Surrogate-model predictions for materials that may not exist (not calculations)

amorphous Si₀.₅₉Mg₀.₃₁Ta₀.₀₆La₀.₀₄O₁.₇ by ML-HSE06 (remark: a learned potential made the glass) -> predicted bandgap with tail states 5.5 eV
amorphous Sm0.8Ti0.2O1.6 on 4H-SiC by ML-r2SCAN with hybrid band edges (remark: a learned potential made the glass; this method failed a lab check; 4f levels left out) -> ΔEc (insulator relative to the semiconductor) 0.0 eV
WInSe₄(110) slab (#13) by ML-r2SCAN -> specific surface energy 0.1 J/m^2
ZnZrS₃ (#62) by ML-r2SCAN+rVV10 -> K0 44 GPa
Fe₃Tb₃P₄N₂ (#44) by ML-r2SCAN -> ΔEf -1.1 eV atom⁻¹
monolayer α-In2Se3 (tetrahedral In down) on Cu(111) by ML-r2SCAN+rVV10 with HSE06 band edges (remark: this method failed a lab check) -> n-type Schottky barrier height 0.3 eV
Zr₅O₂S₈(111) slab (#12), from the bulk band edges by ML-HSE06 -> ionization potential (IP) 6.6 eV
Ga₂AuRh₃ (#123) by ML-r2SCAN -> ΔEf -0.5 eV atom⁻¹
V₅PtF₂₄ (#2) by ML-r2SCAN+rVV10 -> CBM effective mass 19 mₑ
Cs4InPd2Br8Cl5 (P63/m) by ML-HSE06 -> predicted bandgap 1.7 eV
Ca₆K₂Si₄O₁₅ (#13), Ge_Si center, at the allowed chemical potentials that minimize its formation energy by ML-r2SCAN with HSE06 band edges (remark: further charges may be stable) -> formation energy (EF = Eg/2) 0.2 eV
amorphous In41Ga40Zn19 oxide by ML-r2SCAN+rVV10 (remark: a learned potential made the glass) -> modulus of elasticity 107 GPa
Fr3Cd7 (Cmmm) by ML-PBEsol -> intrinsic resistivity at 300 K 74 uOhm cm
NiCuCrBF₁₀ (#14) by ML-r2SCAN+U -> K0 51 GPa
AgCoO₂ (101̄2)/GeSe (100) interface by ML-r2SCAN+rVV10 (remark: this method failed a lab check) -> interfacial work of separation 1.3 J/m^2
BaTeO₄ (#14) by ML-r2SCAN -> clamped-ion dielectric permittivity ε(∞) 3.3
CaCO₃ (0001) deposited on BaO₂ (001) by ML-r2SCAN+rVV10 with HSE06 band edges -> valence-band offset (film minus the substrate) -1.3 eV
In22H26Cd2N8O18 (P-1) by ML-r2SCAN+rVV10 -> valence-band hole effective mass 3.2 mₑ
Ti₃B₄ (001)/Ba₃P₂O₈ (0001) interface, lattice match 2 by ML-r2SCAN+rVV10 (remark: this method failed a lab check) -> interfacial work of separation 0.5 J/m^2
CuCoY₈Se₂S₃ (#10) by ML-optB86b-vdW -> predicted bandgap 0.0 eV
NbC (100) contact on Sr₂ZnN₂ (001) by ML-r2SCAN+rVV10 with HSE06 band edges (remark: this method failed a lab check) -> n-type Schottky barrier height 0.6 eV
Ga₂CuSbS₂ (#119), Ni_Ga center, at the allowed chemical potentials that minimize its formation energy by ML-r2SCAN with HSE06 band edges (remark: further charges may be stable) -> formation energy (EF = Eg/2) 1.4 eV
Ba₈Mn₈O₂₅ (#47) by ML-r2SCAN -> modulus of elasticity in shear 59 GPa
amorphous Si79La21 oxynitride with 23% N by ML-HSE06 (remark: a learned potential made the glass) -> predicted bandgap with tail states 4.6 eV
F-43m CuCl(110) on Immm CsS(101), fit 4 by ML-r2SCAN+rVV10 with HSE06 band edges -> valence-band offset (film minus the substrate) -0.3 eV
VScO₄ (#141), Siᵢ center, at the allowed chemical potentials that minimize its formation energy by ML-r2SCAN with HSE06 band edges (remark: further charges may be stable) -> formation energy (EF = Eg/2) 0.5 eV
SnGeTeS (#12) by ML-r2SCAN -> ΔEf -0.2 eV atom⁻¹
amorphous Sn74Cr23Mo3 oxynitride with 22% N by ML-r2SCAN with HSE06's shift (remark: a learned potential made the glass; this method failed a lab check) -> predicted Tauc gap 2.6 eV
KSb₂Sn₄ (#2), neutral Vac_Sn center, Sn-rich conditions by ML-r2SCAN+rVV10 -> formation enthalpy 0.8 eV
Pt₂CaGe(010) slab (#63) by ML-r2SCAN -> specific surface energy 1.0 J/m^2
amorphous Ga₀.₂Ti₀.₀₈Se₀.₆₁S₀.₁₁ by ML-r2SCAN+rVV10 (remark: a learned potential made the glass) -> energy of formation -0.5 eV atom⁻¹
amorphous La65Si31Mg4 oxynitride with 27% N by an ML model of a learned potential -> ρ 5.3 g/cm³